At the ML-r2SCAN level, PtAu(AsO4)2 (space group C2/m) shows an electron effective mass m* of 2.13 m_e.

According to ML-r2SCAN+rVV10, C9H27Si3Sn (space group R32) has an electron effective mass m* of 1.15 m_e.

At the ML-r2SCAN+U level, PuInNiO6 (space group P-31c) shows an electron effective mass m* of 9.3 m_e.

At the ML-r2SCAN+U+rVV10 level, V3SBr6Cl (space group Cm) shows an electron effective mass m* of 9.6 m_e.

At the ML-r2SCAN+rVV10 level, C3H8NaO6Se (space group P21/c) shows an electron effective mass m* of 4.1 m_e.

At the ML-r2SCAN+rVV10 level, C7H4O2PbAg (space group C2/c) shows an electron effective mass m* of 2.09 m_e.

At the ML-r2SCAN level, K4Gd2W3S2O12 (space group P21/c) shows an electron effective mass m* of 4.8 m_e.

At the ML-r2SCAN+rVV10 level, AgCs3S2 (space group Ibam) shows an electron effective mass m* of 0.41 m_e.

At the ML-r2SCAN+rVV10, without spin-orbit coupling, over all directions level, AlCdSbS (space group R3m) shows an electron effective mass m* of 0.142 m_e.

According to ML-r2SCAN+rVV10, without spin-orbit coupling, over all directions, Tl2SeCl6 (space group Fm-3m) has an electron effective mass m* of 0.51 m_e.

At the ML-r2SCAN level, Mn2Gd2O7 (space group P21) shows an electron effective mass m* of 1.60 m_e.

At the ML-r2SCAN+rVV10 level, LaLiK2Cl6 (space group P-3m1) shows an electron effective mass m* of 17.1 m_e.

At the ML-r2SCAN+rVV10 level, Sr12Hf2Sb6Pb2S3O6 (space group P-1) shows an electron effective mass m* of 0.42 m_e.

At the ML-r2SCAN+rVV10 level, Pa(OH)5·H2O (space group Cm) shows an electron effective mass m* of 26.7 m_e.

According to ML-HSE06 with spin-orbit coupling where it matters, Pd4Se3S3 (space group Pnma) has an electron effective mass m* of 0.64 m_e.

At the ML-r2SCAN+U level, V2MnSrK2O8 (space group P21/c) shows an electron effective mass m* of 9.2 m_e.